Surrogate-model predictions

zinc-blende InP, nearest-neighbor pair of interstitial Li and the P vacancy
functional: ML-HSE06
remark: shallow levels aren't counted
transition level for +2/0 relative to the VBM: 0.79 eV

tetragonal SrTiO3 (space group I4/mcm), Al on Ti's site next to interstitial Mn
functional: ML-HSE06
remark: shallow levels aren't counted
ε(0/-1) above the valence band maximum: 2.8 eV